Surrogate-model predictions

a film of PbF₂(111) (Fm-3m) on Te(10-10) (P3₁21) was studied in ML-r2SCAN+rVV10, where its ideal work of separation (W_sep) equals 0.24 J m-2.
a film of Ag₂F(01-11) (P-3m1) on ScNiSb(110) (F-43m) was studied in ML-r2SCAN+rVV10 (remark: this method failed a lab check: work of separation), where its ideal work of separation (W_sep) equals 2.37 J m-2.
a film of CuAu₃(110) (Pm-3m) on ScAlO₃(100) (Pnma) was studied in ML-r2SCAN+rVV10 (remark: this method failed a lab check: work of separation), where its ideal work of separation (W_sep) equals 1.2 J m-2.
Within ML-r2SCAN+rVV10, a film of Ag(100) (Fm-3m) on V₃S(100) (I-42m) is found to have an ideal work of separation (W_sep) of 2.04 J m-2.
a film of Rh(100) (Fm-3m) on RuB₂(001) (Pmmn) was studied in ML-r2SCAN+rVV10, where its ideal work of separation (W_sep) equals 4.36 J m-2.
a film of CaO₂(001) (I4/mmm) on TlAlF₄(001) (P4/mmm) was studied in ML-r2SCAN+rVV10, where its ideal work of separation (W_sep) equals 0.22 J m-2.
Within ML-r2SCAN+rVV10, a film of CaF₂(111) (Fm-3m) on BiTaO₄(110) (Pnna) is found to have an ideal work of separation (W_sep) of 0.73 J m-2.
Within ML-r2SCAN+rVV10, Pm-3m Ba3SnO(100) on R-3m CaCN2(01-12) (remark: this method failed a lab check: work of separation) is found to have an ideal work of separation (W_sep) of 0.9 J m-2.
Within ML-r2SCAN+rVV10, a film of SrZrN₂(10-14) (R-3m) on SrF₂(110) (Fm-3m) is found to have an ideal work of separation (W_sep) of 0.55 J m-2.
a film of Ru₂B₃(10-10) (P6₃/mmc) on Ca₂SnO₄(010) (Pbam) was studied in ML-r2SCAN+rVV10 (remark: this method failed a lab check: work of separation), where its ideal work of separation (W_sep) equals 2.83 J m-2.
Within ML-r2SCAN+rVV10, R-3m Ca2Pt3O8(0001) on P-3m1 CaMg2N2(0001) is found to have an ideal work of separation (W_sep) of 1.4 J m-2.
Pm-3m CuAu3(100) on Im-3m Fe(110) was studied in ML-r2SCAN+rVV10, where its ideal work of separation (W_sep) equals 3.72 J m-2.
a film of Gd₂BiO₂(001) (I4/mmm) on Hg₃S₂Cl₂(100) (I2₁3) was studied in ML-r2SCAN+rVV10 (remark: this method failed a lab check: work of separation), where its ideal work of separation (W_sep) equals 2.79 J m-2.
Within ML-r2SCAN+rVV10, Pm-3m YB6(111) on Pm-3m SrTl(111) is found to have an ideal work of separation (W_sep) of 1.43 J m-2.
a film of Ag₂SiS₃(001) (P2₁/c) on CuNbO₃(110) (C2/m) was studied in ML-r2SCAN+rVV10, where its ideal work of separation (W_sep) equals 0.58 J m-2.
a film of NbN(100) (Fm-3m) on BaSiF₆(11-20) (R-3m) was studied in ML-r2SCAN+rVV10 (remark: this method failed a lab check: work of separation), where its ideal work of separation (W_sep) equals 0.53 J m-2.
Within ML-r2SCAN+rVV10, Ir(001) in contact with Mo₅Si₃(101) (W5Si3 type) (remark: this method has passed no lab check, and failed one on pairs that react) is found to have a separation work of 5.45 J m-2.
Within ML-r2SCAN+rVV10, a film of Be(10-11) (P6₃/mmc) on SrAgP(10-10) (P6₃/mmc) (remark: this method failed a lab check: work of separation) is found to have an ideal work of separation (W_sep) of 1.07 J m-2.
a film of LaPb₃(100) (Pm-3m) on Fe₄N(100) (Pm-3m) was studied in ML-r2SCAN+rVV10, where its ideal work of separation (W_sep) equals 2.38 J m-2.
Within ML-r2SCAN+rVV10, a film of Sc₅Ge₃(0001) (P6₃/mcm) on TiTe₂(0001) (P-3m1) is found to have an ideal work of separation (W_sep) of 1.68 J m-2.
Within ML-r2SCAN+rVV10, a film of ScGe₂(021) (Cmcm) on LaScO₃(100) (Pnma) (remark: this method failed a lab check: work of separation) is found to have an ideal work of separation (W_sep) of 1.12 J m-2.
R-3m KSmS2(0001) on Fd-3m C(111) was studied in ML-r2SCAN+rVV10, where its ideal work of separation (W_sep) equals 0.66 J m-2.
a film of Pd(111) (Fm-3m) on Ta(111) (Im-3m) was studied in ML-r2SCAN+rVV10, where its ideal work of separation (W_sep) equals 5.15 J m-2.
Sr(001) on MgF2(100) (rutile structure) was studied in ML-r2SCAN+rVV10 (remark: this method failed a lab check: a work of adhesion's change between two substrates), where its separation work equals 0.41 J m-2.
Pm-3m LuMg(111) on F-43m YNiSb(100) was studied in ML-r2SCAN+rVV10 (remark: this method failed a lab check: work of separation), where its ideal work of separation (W_sep) equals 2.39 J m-2.
Within ML-r2SCAN+rVV10, Fm-3m Pt(111) on P-31m Li2ZrF6(10-11) (remark: this method failed a lab check: work of separation) is found to have an ideal work of separation (W_sep) of 0.35 J m-2.
Within ML-r2SCAN+rVV10, Pm-3m VRh3(100) on Fm-3m K2Pt(111) (remark: this method failed a lab check: work of separation) is found to have an ideal work of separation (W_sep) of 1.97 J m-2.
a film of CuAl₂(101) (I4/mcm) on Te(10-10) (P3₁21) was studied in ML-r2SCAN+rVV10 (remark: this method failed a lab check: work of separation), where its ideal work of separation (W_sep) equals 1.08 J m-2.
P4/mbm YB4(100) on P21/m Pt6Si5(001) was studied in ML-r2SCAN+rVV10, where its ideal work of separation (W_sep) equals 2.99 J m-2.
Within ML-r2SCAN+rVV10, a film of PrHg(110) (Pm-3m) on CuAlS₂(101) (I-42d) (remark: this method failed a lab check: work of separation) is found to have an ideal work of separation (W_sep) of 1.57 J m-2.
Within ML-r2SCAN+rVV10, a film of WC(11-20) (P-6m2) on Ag₂ZnSnS₄(103) (I-42m) (remark: this method failed a lab check: work of separation) is found to have an ideal work of separation (W_sep) of 2.93 J m-2.
a film of InP(110) (F-43m) on PtAs₂(110) (Pa-3) was studied in ML-r2SCAN+rVV10, where its ideal work of separation (W_sep) equals 1.53 J m-2.